ML estimates (not first-principles results)

| Crystal | Space group | Case | Theory | Remark | Result |
|---|---|---|---|---|---|
| AlVTe2O8 | #14 | - | ML-r2SCAN+U+rVV10 | - | bulk modulus 53 GPa |
| Ca3MgZn2Se6 | #220 | - | ML-HSE06 | - | estimated band gap 2.8 eV |
| TaMo | #225 | - | ML-r2SCAN, quasi-harmonic to first order | - | mean linear thermal expansion at 300 K by r2SCAN 6 10⁻⁶/K |
| MnP-structured NiGe(210) with a Ba(110) overlayer | - | - | ML-r2SCAN+rVV10 | this method failed a lab check | work of separation 2.0 J/m² |
| VFe10Ni4As8P16 | #15 | - | ML-r2SCAN | - | formation energy -0.4 eV per atom |
| Ta3Ga2(0001) | #164 | - | ML-r2SCAN | - | surface energy 2.3 J/m² |
| a-Al2O3 with a VPt metal gate | - | - | ML-r2SCAN | a learned potential made the glass | unrelaxed work of separation 2.1 J/m² |
| Sc2Sn3 | Pmmn | (111) surface | ML-r2SCAN+rVV10 | - | surface energy 1.0 J/m² |